formula; space group; system; method; remark; result
Ni7Pt3; R-3m; -; ML-r²SCAN; -; E_f -0.05 eV atom⁻¹
amorphous Te-In (4 at.% In, balance Te); -; -; ML-r2SCAN+rVV10; a learned potential made the glass; Young modulus 19.5 GPa
NiAl(110)/Ti-terminated PbTiO3(100) (tetragonal perovskite type); -; -; ML-r2SCAN+rVV10 with HSE06 band edges; -; n-SBH 0.55 eV
rhombohedral Ca3Cr4CdO16; R-3m; -; ML-r2SCAN+U; without LO-TO splitting; highest Γ-point phonon frequency 990 cm⁻¹
triclinic Rb2H7P3O9; P-1; -; ML-r²SCAN; -; E_f -1.63 eV atom⁻¹
monoclinic PbSm2ZrO7; Cc; -; ML-r²SCAN; -; electron effective mass m* 0.66 m₀
BaMg2P2; P-3m1; La on Ba's site; ML-r2SCAN+rVV10 with HSE06 band edges; further charges may be stable; donor level (+/0) above E_v 1.75 eV
MgLa on β-Ga2O3(001); -; -; ML-r2SCAN with HSE06 band edges; this method failed a lab check; n-SBH -0.13 eV